Machine-learning estimates (not first-principles results):

With ML-r²SCAN+rVV10, we obtain for 1L-α-In2Se3 (tetrahedral In down) in contact with As (01-12) an unrelaxed work of separation W_sep of 0.28 J/m^2. Calculations on a Mo2Ba2N5(10-1) slab in C2/m with ML-r2SCAN yield a surface formation energy of 0.63 J/m^2. With ML-r2SCAN, we obtain for a Pd2Mo3Ag8Mn3Ti3Ta3(110) slab in P4mm a surface formation energy of 1.74 J/m^2. With ML-HSE06, we obtain for a CsCl-type strontium oxide(111) slab (from the bulk band edges) a valence band maximum below the vacuum level of 3.69 eV. Calculations on Te-site As in Cs2Te3 in Cmc21 with ML-r²SCAN+rVV10 with HSE06 band edges (remark: further charges may be stable) yield an E(+/0) - E_VBM of 0.13 eV. Calculations on In3La in Pm-3m with ML-r2SCAN yield a room-temperature resistivity of 18.1 uOhm cm. With ML-r²SCAN+U on a learned potential's paths, we obtain for diffusion of interstitial Ni in nickel germanate in Pnma (ion charge: 2, path: the easiest) an activation energy for migration of 0.84 eV. With ML-r²SCAN+rVV10 with HSE06 band edges, we obtain for CuGaTe2 (110) (I-42d) covered by ZrSe3 (001) (P21/m) a valence band offset (ZrSe3 relative to CuGaTe2) of -0.71 eV.